ML estimates for materials that may not exist

ML-HSE06 hybrid DFT predicts that the (11-20) surface of BaCa2MgSi2O8 in P-3m1 (from the bulk band edges) has an ionization energy of 7.35 eV.

ML-r2SCAN meta-GGA predicts that the (22-1) surface of TcAs4 in Cc (from the bulk band edges) has an ionization energy of 5.02 eV.

ML-r2SCAN+rVV10 predicts that a (10-10)-oriented SrK6Se4 surface in P63mc, no. 186 (from the bulk band edges) has an ionization energy of 3.20 eV.

ML-HSE06 hybrid DFT gives a (001)-oriented Nb2RaK2O7 surface in Immm, no. 71 (from the bulk band edges) an ionization energy of 4.75 eV.

ML-r2SCAN+rVV10 gives a (110)-oriented GaLaHgSe4 surface in I-4, no. 82 (from the bulk band edges) an ionization energy of 5.87 eV.

ML-HSE06 hybrid DFT predicts that a (11-20)-oriented MnCoCa3O6 surface in R-3c, no. 167 (from the bulk band edges) has an ionization energy of 4.27 eV.

ML-r2SCAN+U gives the (101) surface of LaCr(AsO4)2 in C2 (from the bulk band edges) an ionization energy of 7.06 eV.

ML-HSE06 hybrid DFT predicts that a (010)-oriented VAgNO5 surface in P-1, no. 2 (from the bulk band edges) has an ionization energy of 7.41 eV.

ML-r2SCAN meta-GGA predicts that the (112) surface of NaLi3Ag2Sb2 in P-4m2 (from the bulk band edges) has an ionization energy of 3.52 eV.

ML-HSE06 hybrid DFT gives a (01-13)-oriented hafnium diselenide surface in P-3m1, no. 164 (from the bulk band edges) an ionization energy of 5.86 eV.

ML-HSE06 hybrid DFT predicts that the (11-1) surface of Rb2AgAsS4 in P-1 (from the bulk band edges) has an ionization energy of 5.14 eV.

ML-r2SCAN+U gives a (010)-oriented NiFeO5As surface in Pnma, no. 62 (from the bulk band edges) an ionization energy of 7.02 eV.

ML-HSE06 hybrid DFT predicts that the (001) surface of NaYCu2Sn2Te6 in P21 (from the bulk band edges) has an ionization energy of 4.58 eV.

ML-HSE06 hybrid DFT predicts that a (100)-oriented ordered Mg0.4Cd0.2Zn0.4Se surface in Imm2, no. 44 (from the bulk band edges) has an ionization energy of 6.37 eV.

ML-r2SCAN+rVV10 predicts that the (10-1) surface of NbS4 in C2/c (from the bulk band edges) has an ionization energy of 4.81 eV.

ML-HSE06 hybrid DFT predicts that a (20-1)-oriented Nb3Ta2Gd12AsO33 surface in C2/m, no. 12 (from the bulk band edges) has an ionization energy of 7.46 eV.

ML-HSE06 hybrid DFT gives a (111)-oriented Pa3YN6 surface in Ia-3, no. 206 (from the bulk band edges) an ionization energy of 5.05 eV.

ML-r2SCAN meta-GGA predicts that a (010)-oriented Ga3LuO6 surface in C2/c, no. 15 (from the bulk band edges) has an ionization energy of 7.60 eV.

ML-r2SCAN meta-GGA predicts that a (100)-oriented Np2FrO6 surface in P41212, no. 92 (from the bulk band edges) has an ionization energy of 4.38 eV.

ML-r2SCAN meta-GGA gives the (100) surface of Cu2ZnTiSe4 in P-42m (from the bulk band edges) an ionization energy of 4.99 eV.

ML-r2SCAN meta-GGA predicts that a (100)-oriented W2AlLiN4 surface in Pnnm, no. 58 (from the bulk band edges) has an ionization energy of 3.15 eV.

ML-HSE06 hybrid DFT gives a (210)-oriented ordered Ga0.25Al0.75As surface in P-43m, no. 215 (from the bulk band edges) an ionization energy of 5.52 eV.

ML-r2SCAN+rVV10 predicts that a (110)-oriented AlCd2AgTe4 surface in I-4, no. 82 (from the bulk band edges) has an ionization energy of 5.44 eV.

ML-HSE06 hybrid DFT predicts that a (010)-oriented Ga2La2Sr3As8 surface in P21, no. 4 (from the bulk band edges) has an ionization energy of 3.94 eV.

ML-r2SCAN meta-GGA predicts that the (110) surface of SrAcScO4 in I4mm (from the bulk band edges) has an ionization energy of 5.55 eV.

ML-r2SCAN+U gives the (010) face of lithium hexafluorovanadate(III) in P21/c, no. 14 (from the bulk band edges) an ionization energy of 6.42 eV.

ML-HSE06 hybrid DFT gives a (311)-oriented SnCaF6 surface in Fm-3m, no. 225 (from the bulk band edges) an ionization energy of 11.44 eV.

ML-r2SCAN+rVV10 gives a (010)-oriented Zr2Sb2S7 surface in Imm2, no. 44 (from the bulk band edges) an ionization energy of 6.12 eV.

ML-r2SCAN meta-GGA predicts that a (021)-oriented SnTi3O8 surface in P2, no. 3 (from the bulk band edges) has an ionization energy of 8.30 eV.

ML-HSE06 hybrid DFT predicts that a (001)-oriented Ta3TlSr2O11 surface in Immm, no. 71 (from the bulk band edges) has an ionization energy of 7.85 eV.

ML-r2SCAN+rVV10 gives the (111) face of potassium hexachloroplatinate(IV) in Fm-3m, no. 225 (from the bulk band edges) an ionization energy of 7.00 eV.

ML-HSE06 hybrid DFT gives a (010)-oriented ThTlLiTe3 surface in Cmcm, no. 63 (from the bulk band edges) an ionization energy of 4.77 eV.